Output of a DFT surrogate:

Calculations on SrMg2V2O8 (I41/acd) with ML-r²SCAN yield an IIR of the strongest band of 2140 km/mol.
With ML-r²SCAN, we obtain for olivine lithium magnesium phosphate an IIR of the strongest band of 719 km/mol.
With ML-r2SCAN+U and HSE06, we obtain for MgCu2O5 (P-1, #2) an IIR of the strongest band of 806 km/mol.
Calculations on TaScMg2O6 (R3, #146) with ML-r²SCAN yield an IIR of the strongest band of 1984 km/mol.
With ML-r2SCAN+U and HSE06, we obtain for CaV2O9As2 (Pnma, #62) an IIR of the strongest band of 1903 km/mol.
Calculations on WInO3 (P21/c, #14) with ML-r2SCAN+U and HSE06 yield an IIR of the strongest band of 904 km/mol.
Calculations on MgB2C2 (Pnnm, #58) with ML-r²SCAN yield an IIR of the strongest band of 2274 km/mol.
Calculations on Zr3Ca5F22 (Cm, #8) with ML-r²SCAN yield an IIR of the strongest band of 1207 km/mol.